Estimated by a model fitted to DFT

Q: What does estimated r2SCAN+rVV10 give for Fm-3m HgF<sub>2</sub> (111)/Immm LiC (101)?
A: The ideal work of separation (W<sub>sep</sub>) is 0.86 J m⁻².

Task: estimate the estimated r2SCAN+rVV10 result for Pm-3m VRh<sub>3</sub> (111)/Fm-3m Ir (100).
Answer: ideal work of separation (W<sub>sep</sub>) 5.59 J m⁻²

Q: What does estimated r2SCAN+rVV10 give for P63/mmc Os(10-10) on P63mc CdSe(10-10) (remark: this method failed a lab check: work of separation)?
A: The ideal work of separation (W<sub>sep</sub>) is 1.81 J m⁻².

Task: estimate the estimated r2SCAN+rVV10 result for Pm-3m MgPd (100)/P6<sub>3</sub>/mmc Mg (0001).
Answer: ideal work of separation (W<sub>sep</sub>) 2.9 J m⁻²

Q: What does estimated r2SCAN+rVV10 give for P63/mmc Ta3AlC2(0001) on Fm-3m K2Pt(110) (remark: this method failed a lab check: work of separation)?
A: The ideal work of separation (W<sub>sep</sub>) is 2.04 J m⁻².

Task: estimate the estimated r2SCAN+rVV10 result for Fm-3m Cs<sub>2</sub>SnCl<sub>6</sub> (110)/Fm-3m RbI (110).
Answer: ideal work of separation (W<sub>sep</sub>) 0.27 J m⁻²

Task: estimate the estimated r2SCAN+rVV10 result for Fm-3m Au(111) on Fddd TiGe2(010).
Answer: ideal work of separation (W<sub>sep</sub>) 2.37 J m⁻²

Q: What does estimated r2SCAN+rVV10 give for P2<sub>1</sub>/m TiS<sub>3</sub> (10-1)/P4/nmm LaCuOSe (101)?
A: The ideal work of separation (W<sub>sep</sub>) is 0.8 J m⁻².

Task: estimate the estimated r2SCAN+rVV10 result for Pnma LaYO<sub>3</sub> (100)/P-4m2 AlInAs<sub>2</sub> (100) [zincblende (110)].
Answer: ideal work of separation (W<sub>sep</sub>) 1.97 J m⁻²

Q: What does estimated r2SCAN+rVV10 give for Pm-3m MgAg (111)/F-43m CdTe (111)A (remark: this method failed a lab check: work of separation)?
A: The ideal work of separation (W<sub>sep</sub>) is 1.07 J m⁻².

Task: estimate the estimated r2SCAN+rVV10 result for I-42d CdSnP2(110) on Pnma GdAlO3(100).
Answer: ideal work of separation (W<sub>sep</sub>) 0.6 J m⁻²

Task: estimate the estimated r2SCAN+rVV10 result for P6<sub>3</sub>/mmc Tm (10-11)/I4/mmm Ca<sub>4</sub>Bi<sub>2</sub>O (001) (remark: this method failed a lab check: work of separation).
Answer: ideal work of separation (W<sub>sep</sub>) 1.16 J m⁻²

Q: What does estimated r2SCAN+rVV10 give for P42/mnm SnO2(110) on Fm-3m Rb2PtCl6(110)?
A: The ideal work of separation (W<sub>sep</sub>) is 0.4 J m⁻².

Q: What does estimated r2SCAN+rVV10 give for Fm-3m TaN (100)/P4/nmm ThOTe (001) (remark: this method failed a lab check: work of separation)?
A: The ideal work of separation (W<sub>sep</sub>) is 0.78 J m⁻².

Q: What does estimated r2SCAN+rVV10 give for Fd-3m YNi2(111) on P6/mmm NbAu2(11-20)?
A: The ideal work of separation (W<sub>sep</sub>) is 3.58 J m⁻².

Q: What does estimated r2SCAN+rVV10 give for Pm-3m TbHg (100)/P6<sub>3</sub>mc AlN (11-20) (remark: this method failed a lab check: work of separation)?
A: The ideal work of separation (W<sub>sep</sub>) is 2.85 J m⁻².

Task: estimate the estimated r2SCAN+rVV10 result for P4/mcc NbTe<sub>4</sub> (100)/R-3m BaNiF<sub>6</sub> (11-20) (remark: this method failed a lab check: work of separation).
Answer: ideal work of separation (W<sub>sep</sub>) 0.56 J m⁻²

Task: estimate the estimated r2SCAN+rVV10 result for Pm-3m Cu<sub>3</sub>Au (100)/P4/nmm ThOTe (001) (remark: this method failed a lab check: work of separation).
Answer: ideal work of separation (W<sub>sep</sub>) 1.11 J m⁻²

Q: What does estimated r2SCAN+rVV10 give for P-3m1 ZrTe<sub>2</sub> (0001)/R-3 Mo<sub>3</sub>Te<sub>4</sub> (01-12)?
A: The ideal work of separation (W<sub>sep</sub>) is 0.21 J m⁻².

Q: What does estimated r2SCAN+rVV10 give for P63mc CdSe(11-20) on I-42d CaGeN2(110)?
A: The ideal work of separation (W<sub>sep</sub>) is 0.92 J m⁻².

Q: What does estimated r2SCAN+rVV10 give for P6<sub>3</sub>/mmc Cr<sub>2</sub>AlC (0001)/Fm-3m VN (100)?
A: The ideal work of separation (W<sub>sep</sub>) is 3.38 J m⁻².

Q: What does estimated r2SCAN+rVV10 give for I4/mmm NbGa3(101) on P63/mmc MoSe2(0001) (remark: this method failed a lab check: work of separation)?
A: The ideal work of separation (W<sub>sep</sub>) is 0.52 J m⁻².

Q: What does estimated r2SCAN+rVV10 give for C2/m HgCdO2(11-1) on I4/mmm KrF2(101)?
A: The ideal work of separation (W<sub>sep</sub>) is 0.47 J m⁻².

Task: estimate the estimated r2SCAN+rVV10 result for P6<sub>3</sub>/mmc Hf (0001)/P6<sub>4</sub>22 TaSi<sub>2</sub> (0001).
Answer: ideal work of separation (W<sub>sep</sub>) 4.58 J m⁻²